* CdTe/Cd₀.₆₂₅Zn₀.₃₇₅Se heterojunction, strained to CdTe (001): ML-HSE06 + spin-orbit coupling (remark: this method failed a lab check) valence band offset Ev(CdTe) − Ev(Zn₀.₃₇₅Cd₀.₆₂₅Se) 0.31 eV
* InAs/In₀.₅Al₀.₅As₀.₆₈₇₅Sb₀.₃₁₂₅ heterojunction, strained to GaSb (001): ML-HSE06 + spin-orbit coupling (remark: this method failed a lab check) valence band offset Ev(InAs) − Ev(In₀.₅Al₀.₅As₀.₆₈₇₅Sb₀.₃₁₂₅) -0.08 eV
* InAs0.25P0.75/In0.4375Al0.5Ga0.0625As on InP(001): ML-HSE06 + spin-orbit coupling (remark: this method failed a lab check) valence band offset Ev(InAs₀.₂₅P₀.₇₅) − Ev(In₀.₄₃₇₅Al₀.₅Ga₀.₀₆₂₅As) -0.03 eV
* In₀.₀₆₂₅Al₀.₉₃₇₅As₀.₉₃₇₅Sb₀.₀₆₂₅/Ga₀.₈₁₂₅In₀.₁₈₇₅P heterojunction, strained to AlAs₀.₈₇₅P₀.₁₂₅ (110): ML-HSE06 + spin-orbit coupling (remark: this method failed a lab check) valence band offset Ev(In₀.₀₆₂₅Al₀.₉₃₇₅As₀.₉₃₇₅Sb₀.₀₆₂₅) − Ev(In₀.₁₈₇₅Ga₀.₈₁₂₅P) 0.10 eV
* CdTe/CdTe₀.₆₈₇₅Se₀.₃₁₂₅ heterojunction, strained to ZnTe (001): ML-HSE06 + spin-orbit coupling (remark: this method failed a lab check) valence band offset Ev(CdTe) − Ev(CdSe₀.₃₁₂₅Te₀.₆₈₇₅) 0.22 eV
* Al₀.₆₂₅Ga₀.₃₇₅As₀.₈₁₂₅Sb₀.₁₈₇₅/Ge heterojunction, strained to ZnSe (001): ML-HSE06 + spin-orbit coupling (remark: this method failed a lab check) valence band offset Ev(Al₀.₆₂₅Ga₀.₃₇₅As₀.₈₁₂₅Sb₀.₁₈₇₅) − Ev(Ge) -0.66 eV
* In0.125Al0.6875Ga0.1875As/In0.75Ga0.25P on GaAs(110): ML-HSE06 + spin-orbit coupling (remark: this method failed a lab check) valence band offset Ev(In₀.₁₂₅Al₀.₆₈₇₅Ga₀.₁₈₇₅As) − Ev(In₀.₇₅Ga₀.₂₅P) 0.04 eV
* CdSe₀.₆₈₇₅S₀.₃₁₂₅/Ga₀.₄₃₇₅Al₀.₅₆₂₅Sb heterojunction, strained to InAs (110): ML-HSE06 + spin-orbit coupling (remark: this method failed a lab check) valence band offset Ev(CdS₀.₃₁₂₅Se₀.₆₈₇₅) − Ev(Al₀.₅₆₂₅Ga₀.₄₃₇₅Sb) -1.50 eV